Machine-learning estimates, not calculations

CsCl-type ErMg (100) on t-ZrO2 (001)
functional: estimated r2SCAN+rVV10
remark: this method failed a lab check: work of separation
ideal work of separation: 2.9 J m-2

hexagonal VB2 (10-12) on rhombohedral LiPb (01-12)
functional: estimated r2SCAN+rVV10
ideal work of separation: 2.3 J m-2

Pt3Sn (111)/C (111) (diamond structure) interface
functional: estimated r2SCAN+rVV10
remark: this method failed its lab check
ideal work of separation: 1.4 J m-2

Pm-3m Fe4N(100) on P63/mmc AlTi4N3(0001)
functional: estimated r2SCAN+rVV10
ideal work of separation: 5.1 J m-2

monoclinic HfSe3 (001) on orthorhombic MgB4 (001)
functional: estimated r2SCAN+rVV10
ideal work of separation: 1.2 J m-2

P4/mmm FePt(001) on Pnma ZrPtGe(001)
functional: estimated r2SCAN+rVV10
ideal work of separation: 4.3 J m-2

orthorhombic AuSn4 (010) on rhombohedral As (0001)
functional: estimated r2SCAN+rVV10
ideal work of separation: 0.5 J m-2

orthorhombic WP2 (010) on trigonal Mg3Sb2 (10-11)
functional: estimated r2SCAN+rVV10
remark: this method failed a lab check: work of separation
ideal work of separation: 0.8 J m-2

TiSi2 (111) (Fddd) on rock-salt ThGe (100)
functional: estimated r2SCAN+rVV10
ideal work of separation: 1.9 J m-2

A15 Nb3Te (111) on hexagonal MoS2 (0001)
functional: estimated r2SCAN+rVV10
remark: this method failed a lab check: work of separation
ideal work of separation: 1.3 J m-2

orthorhombic CaTiO3 (001) on orthorhombic BaSiN2 (010)
functional: estimated r2SCAN+rVV10
ideal work of separation: 0.6 J m-2

post-perovskite CaPtO3 (010) on orthorhombic Cu2CdGeS4 (010)
functional: estimated r2SCAN+rVV10
ideal work of separation: 0.9 J m-2